Surrogate-model predictions

estimated r2SCAN+rVV10 predicts that Fm-3m SrTe(100) on Fm-3m KF(100) has a work of separation of 0.3 J/m^2.

estimated r2SCAN+rVV10 predicts that Fm-3m HgPo(110) on P-3m1 Sb2Te(0001) has a work of separation of 0.5 J/m^2.

estimated r2SCAN+rVV10 gives P63/mmc Ti(10-10) on P4/nmm BaZrN2(001) (remark: this method failed a lab check: work of separation) a work of separation of 1.9 J/m^2.

estimated r2SCAN+rVV10 gives P4/mmm TiAlN2(110) [rock salt (100)] on Pm-3m FeCo(110) a work of separation of 2.4 J/m^2.